Machine-learning estimates, not calculations

| formula | theory | work of separation [J/m²] |
|---|---|---|
| Pnnm OsAs2(010) covered by I-42d ZnGeAs2(101) | ML-predicted r2SCAN+rVV10 | 0.95 |
| Fm-3m RbH(110) covered by R3m GeTe(11-20) | ML-predicted r2SCAN+rVV10 | 0.76 |